Output of a DFT surrogate:

- HfTi2N3 (Immm): ML-DFT (r2SCAN) energy width ΔE of the hyperbolic window 0.000 eV